Approximate values from a learned model for real and hypothetical materials.

1. lithium borocarbide in P63/mmc, neutral lithium monovacancy, Li-rich: ML-r2SCAN energy of formation 1.9 eV
2. monoclinic Cu6Sn5(11-1) surface: ML-r2SCAN work function 4.4 eV
3. AlAs0.625P0.375/In0.0625Al0.9375As0.9375P0.0625 on In0.25Al0.75As(001): ML-HSE06 + spin-orbit coupling (remark: this method failed a lab check) conduction-band offset (second layer minus the first layer) 0.2 eV
4. Mg3Zn2HgI12 in I41cd, temperature: 300: ML-r2SCAN r2SCAN-BTE orientationally averaged lattice thermal conductivity at 300 K in the isotopically pure limit 0.24 W m⁻¹ K⁻¹